Estimates, from a fitted model

# ML-estimated phonon thermal conductivity [W/m·K]; ML-estimated compression modulus [GPa]; ML-estimated volume per atom [Å³/atom]
Ba3AlSb3: 0.86, 30.4, 38.1
Be5Pd: 21.5, 146, 8.96
GdCd2Sb2: 1.66, 48.5, 28.3
InPtAgSe4: 1.69, 55, 23.2
Im-3 Ca0.846Mg0.094Os4Sb12.08: 1.65, 108, 23.6
Ca0.98Fe3.94Os0.06Sb12.08: 1.59, 90, 22.4
TlGaSiS4 (I-4, tetragonal): 1.46, 26.6, 24.6
ZrCo0.95SbIr0.05: 11.8, 138, 18.57
SrSn2Sb2: 1.69, 41.9, 31.7
GdRhB4: 17.6, 201, 10.50
AlGeSe3: 3.09, 40.8, 23.7
GeNiTe: 4.67, 91, 18.67
Ga0.05GeBi3Sb0.95Te7: 0.52, 37.0, 31.7
Dy2EuMg2Sb4: 1.39, 48.0, 28.7
NiPSe: 7.2, 105, 15.54
V0.85Cu0.8Pd0.2Sb: 2.36, 104, 17.46
GeSbTe3: 0.75, 35.5, 31.3
Sr2BeSb2: 1.67, 41.7, 30.0
Sr0.94Fe4Sb11.1136Bi0.9664: 1.45, 87, 23.0
NiZnP: 3.79, 128, 13.51
EuMg2N2 (P-3m1, trigonal): 9.8, 99, 14.24
Eu0.799Y0.141Sb12.08Os4: 1.68, 106, 23.7
Pd2AgSe2: 0.78, 92, 18.69
DyNiY: 2.71, 60, 23.8